Surrogate-model predictions

## film of InGaAs<sub>2</sub>(100) [P-4m2] [zincblende (110)] on CoCr<sub>2</sub>O<sub>4</sub>(110) [Fd-3m]
ML-predicted r2SCAN+rVV10 results
interface separation energy: 1.34 J m⁻²

## Fe(110)/Ca-terminated CaSnO<sub>3</sub>(010) (orthorhombic perovskite structure) interface
ML-predicted r2SCAN+rVV10 results
remark: this method failed a lab check: a work of adhesion's change between two substrates
work of interfacial separation per unit area: 1.18 J m⁻²

## film of Gd<sub>2</sub>BiO<sub>2</sub>(001) [I4/mmm] on Ni<sub>2</sub>Si(001) [Pnma]
ML-predicted r2SCAN+rVV10 results
interface separation energy: 2.83 J m⁻²

## film of Ni<sub>3</sub>C(11-23) [R-3c] on YbHg(111) [Pm-3m]
ML-predicted r2SCAN+rVV10 results
interface separation energy: 2.7 J m⁻²

## In(101)/MoN-terminated MoN(11−20) (δ-MoN structure) interface
ML-predicted r2SCAN+rVV10 results
remark: this method has passed no lab check, and failed one on pairs that react
work of interfacial separation per unit area: 2.03 J m⁻²

## Mg(0001)/Zr-terminated SrZrO<sub>3</sub>(101) (orthorhombic perovskite structure) interface
ML-predicted r2SCAN+rVV10 results
remark: this method failed a lab check: a work of adhesion's change between two substrates
work of interfacial separation per unit area: 0.91 J m⁻²

## film of NbGa<sub>3</sub>(001) [I4/mmm] on RbLaO<sub>2</sub>(0001) [R-3m]
ML-predicted r2SCAN+rVV10 results
remark: this method failed a lab check: work of separation
interface separation energy: 0.39 J m⁻²

## film of CaSO<sub>4</sub>(100) [Cmcm] on SrIn<sub>2</sub>P<sub>2</sub>(0001) [P6<sub>3</sub>/mmc]
ML-predicted r2SCAN+rVV10 results
interface separation energy: 0.51 J m⁻²

## Cmcm TaB(010) on Pm-3m NdZn(110)
ML-predicted r2SCAN+rVV10 results
interface separation energy: 3.59 J m⁻²

## Cd(0001) on Ti2N(101) (anti-rutile structure)
ML-predicted r2SCAN+rVV10 results
remark: this method has passed no lab check, and failed one on pairs that react
work of interfacial separation per unit area: 2.1 J m⁻²

## film of HoHg(111) [Pm-3m] on CoGa<sub>3</sub>(111) [P4<sub>2</sub>/mnm]
ML-predicted r2SCAN+rVV10 results
interface separation energy: 2.67 J m⁻²

## film of RbLaSe<sub>2</sub>(10-14) [R-3m] on PdS(001) [P4<sub>2</sub>/m]
ML-predicted r2SCAN+rVV10 results
interface separation energy: 0.92 J m⁻²

## film of Mo<sub>3</sub>Si(100) [Pm-3n] on Ti(0001) [P6<sub>3</sub>/mmc]
ML-predicted r2SCAN+rVV10 results
interface separation energy: 5.04 J m⁻²

## film of Ti<sub>3</sub>B<sub>4</sub>(001) [Immm] on Mo<sub>2</sub>N(100) [I4<sub>1</sub>/amd]
ML-predicted r2SCAN+rVV10 results
interface separation energy: 3.56 J m⁻²

## film of Ba<sub>2</sub>ZnN<sub>2</sub>(001) [I4/mmm] on ZnTe(110) [F-43m]
ML-predicted r2SCAN+rVV10 results
interface separation energy: 0.58 J m⁻²

## Fd-3m Bi2Ir2O7(100) on Pnma Ca2Si(001)
ML-predicted r2SCAN+rVV10 results
remark: this method failed a lab check: work of separation
interface separation energy: 2.83 J m⁻²